Properties predicted by machine learning (not simulated directly).

compound	symmetry	case	theory	result
(010)-oriented FePdCu surface	Pmmm	-	ML-RPBE	adsorption energy of H by RPBE -0.2 eV
Ba7Hf2V2Sn2N12	P2_1/c	-	ML-r2SCAN	formation energy -1.2 eV per atom
BiSc2SbO8	Cmmm	-	ML-r2SCAN	electronic permittivity by r2SCAN 4.9
Zn3Cr4S8	Cm	pair of Zn_Cr and Cr_Zn antisite defects, charge: 0	ML-r2SCAN	energy to exchange two nearby atoms 0.7 eV